At the ML-r²SCAN level, In8GaGe2 (C2/m) shows a cohesive energy of 2.64 eV/atom.